# Values estimated by a neural network for known or invented materials (not first-principles results)

Q: What does ML-DFT (r2SCAN) give for Y16Si31P (Fmm2, no. 42)?
A: The reflectance (450 nm) is 53.5 %.